Machine-learning estimates, not calculations

Within surrogate r2SCAN+rVV10, P6/mmm TiB2(10-12) on I41/amd Mo2N(001) is found to have a work of separation per unit area of 4.6 J/m². 3C-Ag (111) deposited on hexagonal ZnO (11-20) was studied in surrogate r2SCAN+rVV10 (remark: this method failed a lab check: work of separation), where its work of separation per unit area equals 1.1 J/m². body-centered cubic Li (110) deposited on cubic Fe4N (111) was studied in surrogate r2SCAN+rVV10, where its work of separation per unit area equals 2.3 J/m². Within surrogate r2SCAN+rVV10, F-43m BN(110) on P63mc CdSe(11-20) is found to have a work of separation per unit area of 0.3 J/m². tetragonal MnGa (001) deposited on tetragonal Mo5Si3 (110) was studied in surrogate r2SCAN+rVV10, where its work of separation per unit area equals 4.1 J/m². Within surrogate r2SCAN+rVV10, B1 HoS (100) deposited on cubic Mo3Si (100) is found to have a work of separation per unit area of 2.1 J/m². cubic VFeSb (110) deposited on cubic ZrOS (110) was studied in surrogate r2SCAN+rVV10, where its work of separation per unit area equals 2.1 J/m². Within surrogate r2SCAN+rVV10, rhombohedral Ba2NF (0001) deposited on rhombohedral RbHoO2 (10-14) is found to have a work of separation per unit area of 0.6 J/m².